Al15In15Fe17Co17 (space group P42/mmc) was studied in ML-r2SCAN, where its root mean square (RMS) electron velocity on the Fermi surface equals 3.8 ×10⁵ m/s. Co6MoSi (space group Amm2, no. 38) was studied in ML-r2SCAN, where its root mean square (RMS) electron velocity on the Fermi surface equals 2.1 ×10⁵ m/s. CrPt6Cu5 (space group Immm, no. 71) was studied in ML-r2SCAN, where its root mean square (RMS) electron velocity on the Fermi surface equals 3.2 ×10⁵ m/s. Within ML-r2SCAN, TmOs2 (space group P63/mmc, no. 194) is found to have a root mean square (RMS) electron velocity on the Fermi surface of 3.3 ×10⁵ m/s. Ba4ZnSn (space group C2/c, no. 15) was studied in ML-r2SCAN, where its root mean square (RMS) electron velocity on the Fermi surface equals 2.5 ×10⁵ m/s. Al16Ga8Ag18B3 (space group P1, no. 1) was studied in ML-r2SCAN, where its root mean square (RMS) electron velocity on the Fermi surface equals 6.6 ×10⁵ m/s. LaIn2Ga (space group P4/mmm) was studied in ML-r2SCAN, where its root mean square (RMS) electron velocity on the Fermi surface equals 8 ×10⁵ m/s. Within ML-r2SCAN, Tl3Si2Ge (space group C2/m, no. 12) is found to have a root mean square (RMS) electron velocity on the Fermi surface of 6.7 ×10⁵ m/s. ScYCu (space group I4mm) was studied in ML-r2SCAN, where its root mean square (RMS) electron velocity on the Fermi surface equals 3.3 ×10⁵ m/s. HfZrMo4 (space group F-43m, no. 216) was studied in ML-r2SCAN, where its root mean square (RMS) electron velocity on the Fermi surface equals 6.1 ×10⁵ m/s. Y2RhGe3 (space group P6/mmm, no. 191) was studied in ML-r2SCAN, where its root mean square (RMS) electron velocity on the Fermi surface equals 4.9 ×10⁵ m/s. Within ML-r2SCAN, Ce3Pd2Co (space group P21/m) is found to have a root mean square (RMS) electron velocity on the Fermi surface of 1.7 ×10⁵ m/s. Mg2Ir5ZnB2 (space group P4/mbm, no. 127) was studied in ML-r2SCAN, where its root mean square (RMS) electron velocity on the Fermi surface equals 6.6 ×10⁵ m/s. Within ML-r2SCAN, Al3Ga (space group Cmcm) is found to have a root mean square (RMS) electron velocity on the Fermi surface of 13 ×10⁵ m/s. Ba3Co4CuGe4 (space group Pn-3, no. 201) was studied in ML-r2SCAN+rVV10, where its root mean square (RMS) electron velocity on the Fermi surface equals 2.5 ×10⁵ m/s. La8RhIn2 (space group C2/m, no. 12) was studied in ML-r2SCAN, where its root mean square (RMS) electron velocity on the Fermi surface equals 2.5 ×10⁵ m/s. Ba2LaRh9 (space group P-1) was studied in ML-r2SCAN, where its root mean square (RMS) electron velocity on the Fermi surface equals 2.5 ×10⁵ m/s. Within ML-r2SCAN, Sr8Ga16CoRh7 (space group Cmcm, no. 63) is found to have a root mean square (RMS) electron velocity on the Fermi surface of 3.2 ×10⁵ m/s. SrMnTa2N4 (space group Cmcm, no. 63) was studied in ML-r2SCAN, where its root mean square (RMS) electron velocity on the Fermi surface equals 2.5 ×10⁵ m/s. NbAl (space group P21/m) was studied in ML-r2SCAN, where its root mean square (RMS) electron velocity on the Fermi surface equals 4.6 ×10⁵ m/s. Within ML-r2SCAN, Pt2GaSn6 (space group C2/m, no. 12) is found to have a root mean square (RMS) electron velocity on the Fermi surface of 6.3 ×10⁵ m/s. Within ML-r2SCAN, GaCaPdCu3 (space group Fmmm, no. 69) is found to have a root mean square (RMS) electron velocity on the Fermi surface of 6.6 ×10⁵ m/s. Within ML-r2SCAN, Al3Ge (space group P63/mmc, no. 194) is found to have a root mean square (RMS) electron velocity on the Fermi surface of 13 ×10⁵ m/s. SrAg2P4 (space group I4/mmm, no. 139) was studied in ML-r2SCAN, where its root mean square (RMS) electron velocity on the Fermi surface equals 5.4 ×10⁵ m/s. Within ML-r2SCAN, Zn5Bi2 (space group C2/m, no. 12) is found to have a root mean square (RMS) electron velocity on the Fermi surface of 9 ×10⁵ m/s. Within ML-r2SCAN, CrNiRuMg (space group F-43m, no. 216) is found to have a root mean square (RMS) electron velocity on the Fermi surface of 2.6 ×10⁵ m/s. Within ML-r2SCAN, YGe2ZnAg (space group I-4m2, no. 119) is found to have a root mean square (RMS) electron velocity on the Fermi surface of 6.0 ×10⁵ m/s. Tc5Si3 (space group P4/mmm, no. 123) was studied in ML-r2SCAN, where its root mean square (RMS) electron velocity on the Fermi surface equals 3.9 ×10⁵ m/s. Within ML-r2SCAN+rVV10, Ba5Fe2O2 (space group C2/m, no. 12) is found to have a root mean square (RMS) electron velocity on the Fermi surface of 1.9 ×10⁵ m/s. Within ML-r2SCAN, La3BiS2 (space group P-3m1, no. 164) is found to have a root mean square (RMS) electron velocity on the Fermi surface of 4.3 ×10⁵ m/s. MgAuGa2 (space group P-3m1, no. 164) was studied in ML-r2SCAN, where its root mean square (RMS) electron velocity on the Fermi surface equals 11 ×10⁵ m/s. CrTi2N4 (space group Fd-3m, no. 227) was studied in ML-r2SCAN, where its root mean square (RMS) electron velocity on the Fermi surface equals 2.8 ×10⁵ m/s.